# Surrogate-model predictions for real and hypothetical materials (not first-principles results)

* SrPoO3 in Pna21: ML-HSE06 estimated bandgap 3.5 eV
* YTl₂CsF₆ in Cmc2₁, No. 36: ML-HSE06 estimated bandgap 5.0 eV
* CdNa₃F₆ in P-1, No. 2: ML-HSE06 estimated bandgap 1.3 eV
* Ga₅H₆C₃(AsO₄)₅ in P2₁, No. 4: ML-HSE06 estimated bandgap 5.3 eV